Surrogate-model predictions

Calculations on the La<sub>4</sub>Ti<sub>3</sub>O<sub>12</sub>(0001)/Ba<sub>5</sub>Ta<sub>4</sub>O<sub>15</sub>(0001) interface with ML-r2SCAN+rVV10 yield a separation work of 1.61 J/m².
With ML-r2SCAN+rVV10, we obtain for the RuO<sub>2</sub>(110)/BaMg<sub>2</sub>As<sub>2</sub>(0001) interface (remark: this method failed a lab check: work of separation) a separation work of 1.77 J/m².
Calculations on RuAl(110) in contact with V<sub>2</sub>C(110) (ζ-Fe2N structure) with ML-r2SCAN+rVV10 (remark: this method has passed no lab check, and failed one on pairs that react) yield an ideal work of separation (W<sub>sep</sub>) of 4.38 J/m².
With ML-r2SCAN+rVV10, we obtain for P63/mmc Cd(10-11) on I41/amd Sn(110) a separation work of 1.23 J/m².
Calculations on I-4 Cu2ZnSnSe4(100) on P4/nmm PbClF(001) with ML-r2SCAN+rVV10 yield a separation work of 0.29 J/m².
With ML-r2SCAN+rVV10, we obtain for the Ba<sub>2</sub>ZnN<sub>2</sub>(101)/TiO<sub>2</sub>(110) (P4<sub>2</sub>/mnm) interface a separation work of 0.77 J/m².
Calculations on the Zr<sub>5</sub>Ge<sub>3</sub>(10-10)/Sr<sub>3</sub>SiO(100) interface with ML-r2SCAN+rVV10 (remark: this method failed a lab check: work of separation) yield a separation work of 1.29 J/m².
Calculations on the Zr<sub>3</sub>AlN(001)/PdAs<sub>2</sub>(100) interface with ML-r2SCAN+rVV10 yield a separation work of 2.95 J/m².
Calculations on the Co<sub>2</sub>MnSn(100)/PrMg<sub>2</sub>(110) interface with ML-r2SCAN+rVV10 yield a separation work of 3.13 J/m².
With ML-r2SCAN+rVV10, we obtain for Fm-3m YSe(100) on Pmc21 AlGaN2(010) [wurtzite (10-10)] (remark: this method failed a lab check: work of separation) a separation work of 1.47 J/m².
With ML-r2SCAN+rVV10, we obtain for the Tl(10-11)/PtGe<sub>2</sub>(101) interface a separation work of 1.28 J/m².
With ML-r2SCAN+rVV10, we obtain for the Ca<sub>3</sub>WO<sub>6</sub>(001)/AlNbO<sub>4</sub>(001) interface a separation work of 1.33 J/m².
With ML-r2SCAN+rVV10, we obtain for the NiAl(110)/rhombohedral MoS<sub>2</sub>(0001) interface (remark: this method failed a lab check: work of separation) a separation work of 0.53 J/m².
With ML-r2SCAN+rVV10, we obtain for the hexagonal MoS<sub>2</sub>(0001)/Sc<sub>2</sub>O<sub>2</sub>S(0001) interface a separation work of 0.3 J/m².
With ML-r2SCAN+rVV10, we obtain for the Zr<sub>3</sub>AlN(001)/In<sub>4</sub>Sn<sub>3</sub>O<sub>12</sub>(100) interface (remark: this method failed a lab check: work of separation) a separation work of 3.51 J/m².
With ML-r2SCAN+rVV10, we obtain for the ZrNi<sub>3</sub>(10-10)/YZn(110) interface a separation work of 3.72 J/m².
With ML-r2SCAN+rVV10, we obtain for the hexagonal Co(10-11)/TeO<sub>2</sub>(101) interface (remark: this method failed a lab check: work of separation) a separation work of 1.49 J/m².
With ML-r2SCAN+rVV10, we obtain for the TbHg(110)/TaB<sub>2</sub>(10-12) interface a separation work of 3.07 J/m².
With ML-r2SCAN+rVV10, we obtain for the V(110)/tetragonal BaTiO<sub>3</sub>(100) interface (remark: this method failed a lab check: work of separation) a separation work of 3.25 J/m².
Calculations on I41/amd MoB(001) on Pm-3m Ti3AlC(100) with ML-r2SCAN+rVV10 yield a separation work of 4.21 J/m².
With ML-r2SCAN+rVV10, we obtain for the PtSe<sub>2</sub>(0001)/TmOI(001) interface (remark: this method failed a lab check: work of separation) a separation work of 0.25 J/m².
Calculations on the HgIn(01-12)/TaON(100) interface with ML-r2SCAN+rVV10 (remark: this method failed a lab check: work of separation) yield a separation work of 0.82 J/m².
With ML-r2SCAN+rVV10, we obtain for the V<sub>5</sub>Si<sub>3</sub>(100)/Nb<sub>5</sub>Se<sub>4</sub>(100) interface a separation work of 1.86 J/m².
Calculations on Pbcn Mo2C(010) on Fm-3m Pd(100) with ML-r2SCAN+rVV10 yield a separation work of 4.4 J/m².